Surrogate-model predictions

estimated r2SCAN+rVV10 gives loellingite FeAs₂(010) deposited on orthorhombic Sr₂Sn(100) an interfacial work of separation of 1.33 J m-2.
estimated r2SCAN+rVV10 gives sillenite Bi₁₂SiO₂₀(110) deposited on eulytite-type Bi₄Ge₃O₁₂(110) an interfacial work of separation of 1.32 J m-2.
estimated r2SCAN+rVV10 gives Pb(001)/NbN(001) (remark: this method has passed no lab check, and failed one on pairs that react) an interfacial work of separation of 0.95 J m-2.
estimated r2SCAN+rVV10 predicts that orthorhombic Pd₂B(110) deposited on orthorhombic Mo₂C(101) has an interfacial work of separation of 3.81 J m-2.
estimated r2SCAN+rVV10 gives tetragonal NbP(001) deposited on L12 Ni₃Si(110) an interfacial work of separation of 5.3 J m-2.
estimated r2SCAN+rVV10 predicts that cubic V₃Si(100) deposited on spinel MgSc₂S₄(100) (remark: this method failed a lab check: work of separation) has an interfacial work of separation of 2.11 J m-2.
estimated r2SCAN+rVV10 predicts that orthorhombic Pd₃S(110) deposited on fluorite-type PtIn₂(110) has an interfacial work of separation of 2.51 J m-2.
estimated r2SCAN+rVV10 predicts that orthorhombic Ag₂SiO₃(011) deposited on rhombohedral RbTbS₂(101̄4) has an interfacial work of separation of 1.24 J m-2.
estimated r2SCAN+rVV10 gives rhombohedral Sb₂Te₂Se(0001) deposited on tetragonal RbN₃(100) an interfacial work of separation of 0.24 J m-2.
estimated r2SCAN+rVV10 predicts that P63/mmc Ho(10-10) on I4/mcm CuAl2(101) has an interfacial work of separation of 2.94 J m-2.
estimated r2SCAN+rVV10 gives cubic TaIr₃(111) deposited on tetragonal BaTiO₃(100) (remark: this method failed a lab check: work of separation) an interfacial work of separation of 2.09 J m-2.
estimated r2SCAN+rVV10 gives orthorhombic Co₂Si(001) deposited on MAX-phase Ti₂GaN(0001) an interfacial work of separation of 4.88 J m-2.
estimated r2SCAN+rVV10 predicts that hexagonal AuSn(101̄1) deposited on tetragonal Ti₄O₅(001) has an interfacial work of separation of 1.43 J m-2.
estimated r2SCAN+rVV10 gives hexagonal TaS₂(0001) deposited on orthorhombic TaVO₅(100) (remark: this method failed a lab check: work of separation) an interfacial work of separation of 0.15 J m-2.
estimated r2SCAN+rVV10 predicts that NaCl-type ThSe(100) deposited on orthorhombic SrCaSi(100) (remark: this method failed a lab check: work of separation) has an interfacial work of separation of 0.62 J m-2.
estimated r2SCAN+rVV10 predicts that Au(001)/YB-terminated YB₂(112̄1) (remark: this method has passed no lab check, and failed one on pairs that react) has an interfacial work of separation of 2.71 J m-2.
estimated r2SCAN+rVV10 predicts that hexagonal CrSb(101̄0) deposited on cubic HfN(100) has an interfacial work of separation of 1.29 J m-2.
estimated r2SCAN+rVV10 gives P6/mmm ScB2(10-11) on Pm-3m TbMg(100) an interfacial work of separation of 2.6 J m-2.
estimated r2SCAN+rVV10 gives Fd-3m YIr2(110) on I4/mmm WSi2(101) an interfacial work of separation of 4.29 J m-2.
estimated r2SCAN+rVV10 gives B2 YAg(110) deposited on orthorhombic MoO₃(100) (remark: this method failed a lab check: work of separation) an interfacial work of separation of 3.41 J m-2.
estimated r2SCAN+rVV10 predicts that hexagonal FeSn(202̄1) deposited on tetragonal Zr₅Te₄(110) has an interfacial work of separation of 1.13 J m-2.
estimated r2SCAN+rVV10 predicts that α-Al(111) deposited on trigonal Sc₂C(101̄0) has an interfacial work of separation of 2.3 J m-2.
estimated r2SCAN+rVV10 predicts that orthorhombic YGe(111) deposited on orthorhombic NbB(010) has an interfacial work of separation of 3.12 J m-2.
estimated r2SCAN+rVV10 predicts that hexagonal LaGa₂(101̄2) deposited on orthorhombic TiSi(110) has an interfacial work of separation of 2.21 J m-2.
estimated r2SCAN+rVV10 gives R-3m PdCoO2(01-12) on Pnma Ni2Si(001) an interfacial work of separation of 2.39 J m-2.
estimated r2SCAN+rVV10 predicts that Fm-3m Ag(111) on P-3m1 AgScSe2(10-10) (remark: this method failed a lab check: work of separation) has an interfacial work of separation of 1.11 J m-2.
estimated r2SCAN+rVV10 gives Pm-3m TbZn(110) on P2/c InTaO4(010) (remark: this method failed a lab check: work of separation) an interfacial work of separation of 2.32 J m-2.
estimated r2SCAN+rVV10 predicts that Fm-3m Ag(110) on Fm-3m Li3Sb(110) (remark: this method failed a lab check: work of separation) has an interfacial work of separation of 1.25 J m-2.
estimated r2SCAN+rVV10 predicts that tetragonal LaCuOS(102) deposited on rhombohedral Ba₂NF(101̄4) has an interfacial work of separation of 1.14 J m-2.
estimated r2SCAN+rVV10 predicts that tetragonal TeO₂(110) deposited on monoclinic Zn₂V₂O₇(110) has an interfacial work of separation of 0.76 J m-2.
estimated r2SCAN+rVV10 predicts that Im-3m W(110) on Pnnm CrB4(100) has an interfacial work of separation of 5.86 J m-2.
estimated r2SCAN+rVV10 predicts that cubic YZn(100) deposited on cubic Ir(110) has an interfacial work of separation of 4.85 J m-2.